# Neural-network predictions for real and hypothetical materials

Formula; Space group; System; Method; Remark; Result
As1 Au1 O4; C2/c; substitutional carbon on the arsenic site (CAs); ML-DD-RSH-CAM; further charges may be stable; acceptor ionization energy (0/-1) 2.88 eV
interface between Cr(110) and Ni2Si(210) (Co2Si type); -; -; ML-r2SCAN+rVV10; this method failed a lab check; W_sep 4.24 J/m²
Pd2Cu9Au2Ag3Sb2; P4mm; -; ML-r²SCAN; -; formation energy from the elements -0.03 eV per atom
O8 Pt1 Ru3; Immm; neutral vacant platinum site (VPt), under platinum-rich conditions; ML-r²SCAN; -; defect formation enthalpy ΔHf 3.22 eV